## hexagonal Ta$_{2}$AlC(0001)/rhombohedral BiAlO$_{3}$(11-20)
ML-r2SCAN+rVV10 with HSE06 band edges results
remark: this method failed a lab check
electron barrier: 0.9 eV

## SrHf$_{0.75}$Ti$_{0.25}$O$_{3}$/CaHfO$_{3}$ on BaZr$_{0.5}$Ti$_{0.5}$O$_{3}$(001)
an ML model of a dielectric-dependent hybrid + SOC results
remark: this method failed a lab check
hole barrier from the first layer into the second: 0.2 eV

## Al$_{3}$Au$_{2}$La [P6/mmm]
ML-PBEsol results
phonon-limited resistivity at 300 K: 16 μΩ cm

## Au$_{9}$Ti$_{2}$Cr [P4/mmm]
ML-r2SCAN results
predicted band gap: 0.0 eV

## interface between Pt(111) and spinel-type MgAl$_{2}$O$_{4}$(001)
ML-r2SCAN+rVV10 with HSE06 band edges results
electron barrier: 4.2 eV

## Ta$_{0.95}$Si$_{0.05}$O$_{1.507}$N$_{0.646}$ glass
ML-r2SCAN+rVV10 results
remark: a learned potential made the glass
density: 8.2 g/cm³

## Zr [P6$_{3}$/mmc], dilute solid solution of molybdenum
ML-r2SCAN results
heat of solution from its element: 1.2 eV

## Ga$_{2}$CoFe$_{5}$ [Pbam], (201) surface
ML-r2SCAN results
work function: 4.7 eV

## Ti$_{5}$Ge$_{3}$ [I4/mcm]
ML-r2SCAN results
remark: without LO-TO splitting
top optical phonon: 355 cm-1

## Pm-3m Ti3AlN(100) on P63mc ZnO(0001)A
ML-r2SCAN+rVV10 results
remark: this method failed a lab check
work of separation: 3.4 J/m²

## Bi$_{2}$Cu$_{3}$AlCa$_{2}$As$_{6}$ [P3m1]
ML-r2SCAN+rVV10 results
predicted band gap: 0.0 eV

## MnAl6Co5 [Cmmm], (111) surface
ML-r2SCAN results
surface energy: 2.3 J/m2

## CoBe4 [Cmcm], (021) surface
ML-PBEsol results
surface energy: 2.6 J/m2

## SnCaSr$_{2}$S$_{4}$ [Pccm]
ML-r2SCAN and r2SCAN+rVV10 results
static permittivity: 31

## Rh$_{8}$Co$_{5}$Al$_{6}$Zr$_{8}$ [P4/mmm]
ML-r2SCAN results
bulk modulus: 170 GPa

## In$_{0.125}$Ga$_{0.875}$As/Hg$_{0.0625}$Cd$_{0.9375}$S on In$_{0.6875}$Al$_{0.3125}$As(001)
ML-HSE06 + SOC results
remark: this method failed a lab check
electron barrier from the first layer into the second: 0.0 eV